Machine-learning estimates, not calculations

We ran surrogate HSE06 on La on Hf's site next to interstitial N in monoclinic HfO2 (remark: shallow levels aren't counted) and found that its energy of the 0/-1 transition above the valence band top is 2.84 eV.

When B_i, q = +1 in bixbyite In2O3 is calculated with ML-r2SCAN, the migration barrier is 1.63 eV.